ML-r2SCAN meta-GGA gives Mg6 Pt1 Y2 [P-62m] an estimated energy gap including spin-orbit interaction of 0.00 eV.
ML-r2SCAN+rVV10 predicts that amorphous In68Si15Ge11Hf6 oxide (remark: a learned potential made the glass) has an average cation coordination number of 5.32.